Machine-learning estimates for real and hypothetical materials (not simulated directly):

We ran ML-r²SCAN+rVV10 on amorphous Zn78Ga17Al5 oxide (remark: a learned potential made the glass) and found that its density is 5.29 g/cm³.